Estimates for ideal, clean interfaces

{"formula": "CuMnAs (001) on a ThNi2 (10-11) substrate", "xc": "ML-estimated r2SCAN+rVV10", "interfacial work of separation [J/m^2]": 3.14}
{"formula": "MgPd (110) on a Mo3B2 (110) substrate", "xc": "ML-estimated r2SCAN+rVV10", "interfacial work of separation [J/m^2]": 3.83}
{"formula": "cubic HfO2 (110) on a MgRh2O4 (110) substrate", "xc": "ML-estimated r2SCAN+rVV10", "interfacial work of separation [J/m^2]": 2.44}
{"formula": "LuPd (110) on a monoclinic MoTe2 (001) substrate", "xc": "ML-estimated r2SCAN+rVV10", "interfacial work of separation [J/m^2]": 1.46}
{"formula": "Nb (110) on a tetragonal YSi2 (101) substrate", "xc": "ML-estimated r2SCAN+rVV10", "interfacial work of separation [J/m^2]": 3.44}
{"formula": "Sb2Se3 (100) on a CoAsS (120) substrate", "xc": "ML-estimated r2SCAN+rVV10", "interfacial work of separation [J/m^2]": 0.62}
{"formula": "ThRh3 (100) on a Pb (110) substrate", "xc": "ML-estimated r2SCAN+rVV10", "interfacial work of separation [J/m^2]": 3.21}
{"formula": "Ca4As2O (001) on a Si2CN4 (100) substrate", "xc": "ML-estimated r2SCAN+rVV10", "interfacial work of separation [J/m^2]": 1.37}
{"formula": "ZnTe (110) on a CuAlTe2 (110) substrate", "xc": "ML-estimated r2SCAN+rVV10", "interfacial work of separation [J/m^2]": 0.95}
{"formula": "NdMg2 (111) on an Os (0001) substrate", "xc": "ML-estimated r2SCAN+rVV10", "interfacial work of separation [J/m^2]": 3.49}
{"formula": "Ag3Sn (001) on an As2Te3 (001) substrate", "xc": "ML-estimated r2SCAN+rVV10", "remark": "this method failed a lab check: work of separation", "interfacial work of separation [J/m^2]": 0.65}
{"formula": "HfMo2 (111) on a Te4O9 (0001) substrate", "xc": "ML-estimated r2SCAN+rVV10", "remark": "this method failed a lab check: work of separation", "interfacial work of separation [J/m^2]": 5.92}
{"formula": "NdS (100) on a CdTe (100) substrate", "xc": "ML-estimated r2SCAN+rVV10", "remark": "this method failed a lab check: work of separation", "interfacial work of separation [J/m^2]": 0.73}
{"formula": "Cmcm Fe3Al2Si4(010) on F-43m BN(110)", "xc": "ML-estimated r2SCAN+rVV10", "remark": "this method failed a lab check: work of separation", "interfacial work of separation [J/m^2]": 2.12}
{"formula": "BiO2 (100) on a K2SO4 (100) substrate", "xc": "ML-estimated r2SCAN+rVV10", "interfacial work of separation [J/m^2]": 0.69}
{"formula": "Fe (100) on a NiSi (011) substrate", "xc": "ML-estimated r2SCAN+rVV10", "interfacial work of separation [J/m^2]": 3.63}
{"formula": "Sn (100)/Al-terminated Nb2AlC (0001) (211 MAX structure) stack", "xc": "ML-estimated r2SCAN+rVV10", "remark": "this method has passed no lab check, and failed one on pairs that react", "interfacial work of separation [J/m^2]": 1.84}
{"formula": "LiNbO2 (0001) on a hexagonal Si3N4 (10-10) substrate", "xc": "ML-estimated r2SCAN+rVV10", "interfacial work of separation [J/m^2]": 2.1}
{"formula": "Li2Te (111) on a NaYS2 (0001) substrate", "xc": "ML-estimated r2SCAN+rVV10", "interfacial work of separation [J/m^2]": 0.68}
{"formula": "Pnnm Zr2Se(010) on I4/mcm CoSn2(100)", "xc": "ML-estimated r2SCAN+rVV10", "interfacial work of separation [J/m^2]": 2.28}
{"formula": "CuGaS2 (110) on a SrCeN2 (10-14) substrate", "xc": "ML-estimated r2SCAN+rVV10", "interfacial work of separation [J/m^2]": 1.13}
{"formula": "TmTl (111) on a Hf2S (10-10) substrate", "xc": "ML-estimated r2SCAN+rVV10", "interfacial work of separation [J/m^2]": 1.98}
{"formula": "GaGeTe (0001) on a TcP3 (100) substrate", "xc": "ML-estimated r2SCAN+rVV10", "interfacial work of separation [J/m^2]": 0.29}
{"formula": "Hf2Te (100) on a PrB6 (111) substrate", "xc": "ML-estimated r2SCAN+rVV10", "interfacial work of separation [J/m^2]": 1.55}
{"formula": "Ta6S (100) on an IrF3 (01-12) substrate", "xc": "ML-estimated r2SCAN+rVV10", "remark": "this method failed a lab check: work of separation", "interfacial work of separation [J/m^2]": 3.3}
{"formula": "Ca (001)/TiSi2 (001) (C54 structure) stack", "xc": "ML-estimated r2SCAN+rVV10", "remark": "this method has passed no lab check, and failed one on pairs that react", "interfacial work of separation [J/m^2]": 1.72}
{"formula": "Fmmm Rb2P3(001) on F-43m SiC(110)", "xc": "ML-estimated r2SCAN+rVV10", "interfacial work of separation [J/m^2]": 0.53}
{"formula": "Ir3Si4 (100) on a HfGe2 (010) substrate", "xc": "ML-estimated r2SCAN+rVV10", "interfacial work of separation [J/m^2]": 3.12}
{"formula": "TiSi2 (010) (Fddd) on a ScSi (111) substrate", "xc": "ML-estimated r2SCAN+rVV10", "interfacial work of separation [J/m^2]": 2.22}
{"formula": "HfIr3 (111) on a NiAs (10-10) substrate", "xc": "ML-estimated r2SCAN+rVV10", "interfacial work of separation [J/m^2]": 3.25}
{"formula": "ScSb (100) on a monoclinic HfO2 (10-1) substrate", "xc": "ML-estimated r2SCAN+rVV10", "remark": "this method failed a lab check: work of separation", "interfacial work of separation [J/m^2]": 1.05}
{"formula": "Cmc21 SrBi2Ta2O9(100) on I-42d ZnGeAs2(100)", "xc": "ML-estimated r2SCAN+rVV10", "interfacial work of separation [J/m^2]": 0.8}